Estimates, from a fitted model

For each compound: ML-estimated fundamental gap [eV]; ML-estimated static dielectric constant ε_s; ML-estimated highest phonon frequency [cm⁻¹]; ML-estimated shear modulus [GPa]; ML-estimated average volume per atom [Å³ per atom]
In4Pb7Se13, 0.63 140 109 21.9 27.5
Y(SeO3)I, 3.85 8 776 18.4 20.1
strontium ytterbium oxide Sr3Yb4O9, 4.39 19 624 59 14.79
LaMg3Sb2.97Sn0.03, 0.48 22 259 26.0 29.5
RbNiAsO4, 3.72 6.9 887 29.6 15.51
Tb8Bi2S15, 1.61 27 332 37.2 22.4
beryllium zinc oxide Be0.24Zn0.76O, 4.03 8 731 61 10.58
cesium silver bromide CsAg2Br3, 3.57 7.3 169 5.2 32.8
As0.99Cu0.01S2, 1.99 12 459 11.4 23.4
magnesium gallium oxide Mg0.39Ga1.61O3, 5.21 10 785 63 11.43
zirconium rhenium chloride Zr0.9Re0.1Cl4, 2.44 5.9 402 7.3 27.4
cesium dysprosium copper sulfide Cs2DyCu3S4, 2.20 11 322 23.6 23.4
In0.1Ga0.9As0.95P0.05, 1.34 13 326 43.3 23.0
bismuth iron selenide BiFeSe3, 0.32 29 238 16.6 24.3
gallium copper selenide Ga1.96Cu0.04Se2.95, 2.06 11 286 22.5 24.5
Sr2Ni0.31Zn0.69TeO6, 3.96 14 767 49.5 12.59
Tl2SnSeS2, 1.42 30 309 10.1 28.0
Cs2Y4ZrZn2S11, 2.55 14 405 25.4 25.2
SiIn2Se5, 2.08 12 471 16.7 26.6
CdAg2GeTe3.68Se0.32, 0.79 13 240 13.1 30.5
RbInOs3O8, 0.29 18 727 60 13.02
P0.9As0.1, 0.39 13 490 22.5 19.95
Sr0.9955Pr0.003Ti0.04Zr0.96O3, 4.95 41 780 92 13.67
PbI1.9Cl0.1, 2.50 22 127 7.3 40.6
CuH2SnO4, 3.03 10 2348 45.3 9.77
K2Nd2Sb2S9, 2.06 16 371 15.3 26.1
Ba0.12Sr1.88NbGaO6, 3.75 27 817 71 12.36
iron magnesium oxide Fe0.04Mg0.96O, 5.01 11 469 122 9.39
Cu0.075Ag0.425GePb1.75S4, 1.69 37 426 16.7 24.0
rubidium gallium copper selenide Rb2Ga3CuSe6, 1.72 9 283 15.4 27.5
cadmium calcium oxide Cd0.3Ca0.7O, 4.14 14 456 69 13.55
LiHoP3.92V0.08O12, 4.71 6.5 1302 35.0 12.55